{"compound": "Ru₃Bi gate electrode on a-Al₂O₃", "method": "ML-r2SCAN meta-GGA", "remark": "a learned potential made the glass", "unrelaxed work of separation [J/m²]": 0.19}
{"compound": "largely disordered Ag3Ta on amorphous Al2O3 with 7 O/nm² between them", "method": "ML-r2SCAN meta-GGA", "remark": "a learned potential made the glass", "unrelaxed work of separation [J/m²]": 2.90}
{"compound": "HfCd gate electrode on a-HfO₂", "method": "ML-r2SCAN meta-GGA", "remark": "a learned potential made the glass", "unrelaxed work of separation [J/m²]": 1.94}
{"compound": "Pt3Mg on amorphous Al2O3", "method": "ML-r2SCAN meta-GGA", "remark": "a learned potential made the glass", "unrelaxed work of separation [J/m²]": 1.81}
{"compound": "crystalline Hf₃MoC₄ gate electrode on a-ZrO₂, with 2 O/nm² at the interface", "method": "ML-r2SCAN meta-GGA", "remark": "a learned potential made the glass", "unrelaxed work of separation [J/m²]": 4.33}
{"compound": "CrTi gate electrode on a-SiO₂", "method": "ML-r2SCAN meta-GGA", "remark": "a learned potential made the glass", "unrelaxed work of separation [J/m²]": 2.94}
{"compound": "In3Cr on amorphous SiO2", "method": "ML-r2SCAN meta-GGA", "remark": "a learned potential made the glass", "unrelaxed work of separation [J/m²]": 0.05}
{"compound": "Y₃Tl gate electrode on a-HfO₂, with 7 O/nm² at the interface", "method": "ML-r2SCAN meta-GGA", "remark": "a learned potential made the glass", "unrelaxed work of separation [J/m²]": 3.67}
{"compound": "Rh₃Be gate electrode on a-HfO₂", "method": "ML-r2SCAN meta-GGA", "remark": "a learned potential made the glass", "unrelaxed work of separation [J/m²]": 2.25}
{"compound": "MoSi gate electrode on a-HfSiO₄, with 7 O/nm² at the interface", "method": "ML-r2SCAN meta-GGA", "remark": "a learned potential made the glass", "unrelaxed work of separation [J/m²]": 1.45}
{"compound": "NbGe gate electrode on a-HfSiO₄", "method": "ML-r2SCAN meta-GGA", "remark": "a learned potential made the glass", "unrelaxed work of separation [J/m²]": 0.56}
{"compound": "Si₃Tl gate electrode on a-Al₂O₃, with 4.5 O/nm² at the interface", "method": "ML-r2SCAN meta-GGA", "remark": "a learned potential made the glass", "unrelaxed work of separation [J/m²]": 2.09}
{"compound": "PdRu gate electrode on a-Al₂O₃", "method": "ML-r2SCAN meta-GGA", "remark": "a learned potential made the glass", "unrelaxed work of separation [J/m²]": 1.07}
{"compound": "largely disordered Ir₃Re gate electrode on a-HfO₂, with 4.5 O/nm² at the interface", "method": "ML-r2SCAN meta-GGA", "remark": "a learned potential made the glass", "unrelaxed work of separation [J/m²]": 2.15}
{"compound": "V₃Zr gate electrode on a-HfO₂", "method": "ML-r2SCAN meta-GGA", "remark": "a learned potential made the glass", "unrelaxed work of separation [J/m²]": 3.67}
{"compound": "Mo₃Ni gate electrode on a-HfO₂", "method": "ML-r2SCAN meta-GGA", "remark": "a learned potential made the glass", "unrelaxed work of separation [J/m²]": 2.60}